* Cmcm InI(010) on R3m BaTiO3(11-20): ML-r²SCAN+rVV10 (remark: this method failed a lab check) work of separation W_sep 0.53 J m⁻²
* YOF(0001)/BaSe3(001): ML-r²SCAN+rVV10 (remark: this method failed a lab check) work of separation W_sep 0.25 J m⁻²
* P63/mmc Ti2AlN(0001) on Fm-3m HfN(100): ML-r²SCAN+rVV10 (remark: this method failed a lab check) work of separation W_sep 3.11 J m⁻²
* Fm-3m TiN(100) on F-43m GaAs(110): ML-r²SCAN+rVV10 (remark: this method failed a lab check) work of separation W_sep 0.78 J m⁻²
* monoclinic MoO2(010)/SrO(100): ML-r²SCAN+rVV10 (remark: this method failed a lab check) work of separation W_sep 0.53 J m⁻²
* SrZnO2(001)/cubic ZrO2(110): ML-r²SCAN+rVV10 (remark: this method failed a lab check) work of separation W_sep 1.87 J m⁻²
* I4/mmm TiAl3(101) on P63mc CdS(10-10): ML-r²SCAN+rVV10 (remark: this method failed a lab check) work of separation W_sep 1.62 J m⁻²
* TiSi2(001) (Fddd)/BaMg2As2(0001): ML-r²SCAN+rVV10 (remark: this method failed a lab check) work of separation W_sep 1.31 J m⁻²